Rough figures, taken from calculations and perturbed at random

Calculations on a complex of a single Si atom replacing Al and a single Al vacancy at nearest-neighbour separation in wurtzite AlN [P63mc] with approximate HSE06 (remark: v_Al can rearrange into a lower defect) yield a fixed-charge binding energy for Si_Al(+1) + v_Al(0) → Si_Al–v_Al(+1) of 0.49 eV.